Estimates for ideal, clean interfaces

crystal & functional & remark & work per unit area to separate the interface into two free surfaces [J m⁻²] \\
\hline
Fd-3m Ti2C(100) on Pca21 PtGeSe(100) & surrogate r2SCAN+rVV10 & this method failed a lab check: work of separation & 2.74 \\
monoclinic MnPS3(001) on top of 4H SiC(0001)A & surrogate r2SCAN+rVV10 & - & 1.58 \\
cubic YbHg(110) on top of cubic Rb2O(100) & surrogate r2SCAN+rVV10 & this method failed a lab check: work of separation & 0.42 \\
trigonal TiSe2(0001) on top of tetragonal MgSiAs2(100) & surrogate r2SCAN+rVV10 & this method failed a lab check: work of separation & 0.45 \\